CrN(100)/cubic HfO$_2$(110) heterojunction by ML-r2SCAN+rVV10 with HSE06 band edges => E$_v$(CrN) - E$_v$(HfO$_2$) 2.28 eV
RbCaF$_3$(110)/Si(100) heterojunction, lattice match 2 by ML-r2SCAN+rVV10 with HSE06 band edges => E$_v$(RbCaF$_3$) - E$_v$(Si) -6.02 eV
YNiSb(110)/CsPbF$_3$(110) heterojunction by ML-r2SCAN+rVV10 with HSE06 band edges => E$_v$(YNiSb) - E$_v$(CsPbF$_3$) 1.91 eV
InSe(0001) [P6$_3$/mmc]/Ag$_2$ZnSiS$_4$(010) heterojunction by ML-r2SCAN+rVV10 with HSE06 band edges => E$_v$(InSe) - E$_v$(Ag$_2$ZnSiS$_4$) 0.87 eV
Rb$_2$PtS$_2$(001)/CaF$_2$(110) heterojunction by ML-r2SCAN+rVV10 with HSE06 band edges => E$_v$(Rb$_2$PtS$_2$) - E$_v$(CaF$_2$) 5.19 eV
R-3 CaSnO3(01-12) on F-43m CdS(110) by ML-r2SCAN+rVV10 with HSE06 band edges => E$_v$(CaSnO$_3$) - E$_v$(CdS) -1.50 eV
Sr$_3$SiO(010)/ZnP$_2$(001) heterojunction by ML-r2SCAN+rVV10 with HSE06 band edges => E$_v$(Sr$_3$SiO) - E$_v$(ZnP$_2$) 1.39 eV
F-43m GaSb(110) on P63/mmc SnO2(0001) by ML-r2SCAN+rVV10 with HSE06 band edges => E$_v$(GaSb) - E$_v$(SnO$_2$) 3.30 eV
F-43m LiZnN(100) on Fd-3m Si(111) by ML-r2SCAN+rVV10 with HSE06 band edges => E$_v$(LiZnN) - E$_v$(Si) -0.35 eV
cubic CdSe(110)/Bi$_4$Si$_3$O$_{12}$(110) heterojunction by ML-r2SCAN+rVV10 with HSE06 band edges => E$_v$(CdSe) - E$_v$(Bi$_4$Si$_3$O$_{12}$) 1.52 eV
In$_6$S$_7$(001)/CdF$_2$(110) heterojunction by ML-r2SCAN+rVV10 with HSE06 band edges => E$_v$(In$_6$S$_7$) - E$_v$(CdF$_2$) 4.45 eV
CaSe(100)/CuInS$_2$(101) heterojunction by ML-r2SCAN+rVV10 with HSE06 band edges => E$_v$(CaSe) - E$_v$(CuInS$_2$) -0.27 eV
RuAs$_2$(010)/Ca$_4$P$_2$O(001) heterojunction, lattice match 2 by ML-r2SCAN+rVV10 with HSE06 band edges => E$_v$(RuAs$_2$) - E$_v$(Ca$_4$P$_2$O) 0.01 eV
LiNbO$_2$(0001)/hexagonal CdS(10$\bar{1}$0) heterojunction by ML-r2SCAN+rVV10 with HSE06 band edges => E$_v$(LiNbO$_2$) - E$_v$(CdS) 2.28 eV
AlInN$_2$(010) [wurtzite (10-10)]/PbSb$_2$O$_6$(11$\bar{2}$0) heterojunction by ML-r2SCAN+rVV10 with HSE06 band edges => E$_v$(AlInN$_2$) - E$_v$(PbSb$_2$O$_6$) 0.46 eV
R-3m Sb2Te3(0001) on C2/c GdNbO4(010) by ML-r2SCAN+rVV10 with HSE06 band edges (remark: 4f levels left out) => E$_v$(Sb$_2$Te$_3$) - E$_v$(GdNbO$_4$) 3.37 eV
Sc$_2$S$_3$(001)/Sr$_3$GeO(010) heterojunction by ML-r2SCAN+rVV10 with HSE06 band edges => E$_v$(Sc$_2$S$_3$) - E$_v$(Sr$_3$GeO) -1.88 eV
Mg$_4$Ta$_2$O$_9$(0001)/cubic C(111) heterojunction by ML-r2SCAN+rVV10 with HSE06 band edges => E$_v$(Mg$_4$Ta$_2$O$_9$) - E$_v$(C) 1.10 eV
LiF(100)/Bi$_4$Si$_3$O$_{12}$(110) heterojunction by ML-r2SCAN+rVV10 with HSE06 band edges => E$_v$(LiF) - E$_v$(Bi$_4$Si$_3$O$_{12}$) -2.44 eV
CrSi$_2$(10$\bar{1}$0)/SnO$_2$(100) heterojunction by ML-r2SCAN+rVV10 with HSE06 band edges => E$_v$(CrSi$_2$) - E$_v$(SnO$_2$) 3.07 eV
ZnSnAs$_2$(101)/Si(110) heterojunction, lattice match 2 by ML-r2SCAN+rVV10 with HSE06 band edges => E$_v$(ZnSnAs$_2$) - E$_v$(Si) 0.28 eV
BaS$_3$(001)/Ca$_2$AsI(10$\bar{1}$4) heterojunction by ML-r2SCAN+rVV10 with HSE06 band edges => E$_v$(BaS$_3$) - E$_v$(Ca$_2$AsI) -1.34 eV
P-3m1 CaI2(0001) on P63/mmc AgCoO2(0001) by ML-r2SCAN+rVV10 with HSE06 band edges => E$_v$(CaI$_2$) - E$_v$(AgCoO$_2$) -2.33 eV
AgCl(100)/LaOF(001) heterojunction by ML-r2SCAN+rVV10 with HSE06 band edges => E$_v$(AgCl) - E$_v$(LaOF) 0.36 eV